P3121 BeF2(10-10) on Fm-3m ScAs(100), fit 2; ML-r2SCAN+rVV10 (remark: this method failed a lab check); separation work 0.98 J m-2
Ba₂FeIrO₆ [R3̄, No. 148]; ML-r2SCAN+rVV10; bulk modulus K 160 GPa
SrV₁₀O₁₅ [Cmce, No. 64]; ML-r2SCANh; electronic contribution to the dielectric constant 7.44
amorphous Ca₇₁Pd₄Ti₆Zr₁₉; ML-DFT (r2SCAN) (remark: a learned potential made the glass); density 2.35 g/cm^3
bilayer CrCu₂Te₄; ML-r2SCAN+rVV10 (remark: this method failed a lab check); interfacial work of separation 0.394 J m-2
Na₅Sm₄Hf₄O₁₆F [I4̄, No. 82]; ML-DFT (r2SCAN); rigidity modulus 60 GPa
Cu₃Au(111) on lanthanum aluminate (101̄0); ML-r2SCAN+rVV10 (remark: this method failed a lab check); ideal work of separation (W_sep) 0.88 J m-2
TaCu [Cmmm]; ML-DFT (r2SCAN); intrinsic resistivity at 300 K 13.8 μΩ-cm
La2CuMnPO2Te [P4/nmm]; ML-DFT (r2SCAN); estimated energy band gap 0.73 eV
Ga₈Ir₅Pt₄Rh₅ [Fmmm, No. 69]; ML-DFT (r2SCAN); ωp 3.70 eV
RbMo₂O₂Cl₇(010) surface [C2/c, No. 15], from the bulk band edges; ML-hybrid DFT (HSE06); ionisation energy 7.39 eV
La₂AuGe [P2₁/m, No. 11], neutral V_{Au} defect, Au-rich; ML-DFT (r2SCAN); formation energy E_f 1.88 eV